The following values are all machine-learning estimates of the named functional's results, rather than calculations or measurements. Some random noise has been added.

The surrogate r2SCAN value of the work of separation for CuAu(101) on FeB-type TiSi(210) with 0.86 ML of Cl where the two meet (remark: not checked against measurements) is about 1.2 J/m².
If you need the impurity-modified work of separation for the interface between CuAu(101) and 4H-type SiC(10-10) containing Zr at an areal density of 3.2 nm^-2 (remark: this method failed its lab check), surrogate r2SCAN+rVV10 gives 2.9 J/m².
The entry for the Pb(001)/C40-type TaSi2(10-11) interface after the addition of S at an areal density of 5.4 nm^-2 (remark: this method has passed no lab check, and failed one on pairs that react) records the surrogate r2SCAN+rVV10 interfacial work of separation as 0.4 J/m2.
In the case of an interface holding 11.3 atoms/nm² of Mg between Pt(111) and La-ended X1 oxyorthosilicate-type La2SiO5(010) (remark: this method failed a lab check: a work of adhesion's change between two substrates), the relaxed work of separation from surrogate r2SCAN+rVV10 is about 1.9 J/m2.
The table lists the surrogate r2SCAN+rVV10 interfacial work of separation for Ru(0001) on Si3N4(10-10) (β-silicon nitride structure) with H at an areal density of 5.7 nm^-2 trapped beneath the film (remark: this method failed its lab check) as 1.6 J/m².
The surrogate r2SCAN+rVV10 relaxed work of separation for Al3Sc(111)/C49-type TiSi2(001) with a sheet density of 1.3e15 S atoms per cm² between film and substrate (remark: this method has passed no lab check, and failed one on pairs that react) is 1.65 J/m2.
The work of separation (relaxed separated slabs minus the joined interface, per unit area, with the impurity on its preferred side) that surrogate r2SCAN+rVV10 assigns to Na(110) on N-ended TaN(0001) (tungsten carbide structure) with 5.6 atoms/nm² of O between them (remark: this method has passed no lab check, and failed one on pairs that react) is 0.3 J/m2.
